ZnIn2Te2S2 (P1), at 300 K | ML-r²SCAN+rVV10 | heat-capacity-weighted anharmonic linewidth-to-frequency ratio in percent: 1.28
Sc2SrSe4 (Fd-3m), at 300 K | ML-r²SCAN+rVV10 | heat-capacity-weighted anharmonic linewidth-to-frequency ratio in percent: 2.41
YIn(VO₄)₂ (P3̄c1), 300 K | ML-DFT-r2SCAN | heat-capacity-weighted anharmonic linewidth-to-frequency ratio in percent: 2.75
La2SSe2 (Ibam), at 300 K | ML-r²SCAN+rVV10 | heat-capacity-weighted anharmonic linewidth-to-frequency ratio in percent: 2.05